1. Sn4GePI (I-4, No. 82): ML-r2SCAN shifted to the HSE06 gap onset of direct absorption at 10 per μm 1.41 eV
2. BaPdReO6 (P312): ML-r2SCAN shifted to the HSE06 gap onset of direct absorption at 10 per μm 1.97 eV